According to ML-r²SCAN, Pt3Pb in contact with a-ZrO2 (remark: a learned potential made the glass) has a W_sep (unrelaxed) of 0.74 J/m^2.
According to ML-r²SCAN, Ni3Be on amorphous HfSiO4 (remark: a learned potential made the glass) has a W_sep (unrelaxed) of 1.38 J/m^2.
At the ML-r²SCAN level, Pt3Ta in contact with a-Al2O3, interfacial oxygen 4.5 nm⁻² (remark: a learned potential made the glass) shows a W_sep (unrelaxed) of 2.69 J/m^2.
According to ML-r²SCAN, largely disordered WY in contact with a-Al2O3 (remark: a learned potential made the glass) has a W_sep (unrelaxed) of 4.21 J/m^2.